Estimates for ideal, clean interfaces

| Compound | Functional | Remark | Work of separation W$_{sep}$ [J/m²] |
|---|---|---|---|
| ZnAl$_2$Te$_4$(100) [I$\bar{4}$]/Nb$_2$Se$_9$(001) [P$\bar{1}$] interface | ML-r²SCAN+rVV10 | - | 0.3 |
| BaMoO$_3$(100) [Pm$\bar{3}$m]/Na$_2$Se(110) [Fm$\bar{3}$m] interface | ML-r²SCAN+rVV10 | this method failed a lab check: work of separation | 0.9 |
| ThN(111) [Fm$\bar{3}$m]/Nb$_3$Te(111) [Pm$\bar{3}$n] interface | ML-r²SCAN+rVV10 | - | 3.1 |
| LaOCl(001)/Bi(0001) interface | ML-r²SCAN+rVV10 | this method failed a lab check: a work of adhesion's change between two substrates | 0.3 |
| Cu$_2$O(110) [Pn$\bar{3}$m]/Rb$_2$PbCl$_6$(110) [Fm$\bar{3}$m] interface | ML-r²SCAN+rVV10 | - | 1.1 |
| PdTe$_2$(0001) [P$\bar{3}$m1]/AlAs(111)B [F$\bar{4}$3m] interface | ML-r²SCAN+rVV10 | this method failed a lab check: work of separation | 0.7 |
| Fd-3m LuRh2(111) on Pm-3m Ti3InN(111) | ML-r²SCAN+rVV10 | - | 4.9 |
| Pmmn Cu3Al(001) on Fm-3m Rh(110) | ML-r²SCAN+rVV10 | - | 4 |
| LaBi(100) [Fm$\bar{3}$m]/MoGe$_2$(101) [Pnma] interface | ML-r²SCAN+rVV10 | - | 1.6 |
| Pm-3m TiRe(100) on R-3c AlF3(01-12) | ML-r²SCAN+rVV10 | this method failed a lab check: work of separation | 0.8 |
| ZrW$_2$(111) [Fd$\bar{3}$m]/ZnS(110) [F$\bar{4}$3m] interface | ML-r²SCAN+rVV10 | this method failed a lab check: work of separation | 2.6 |
| TiAlN$_2$(001) [P4/mmm] [rock salt (100)]/LaSn$_3$(100) [Pm$\bar{3}$m] interface | ML-r²SCAN+rVV10 | - | 1.5 |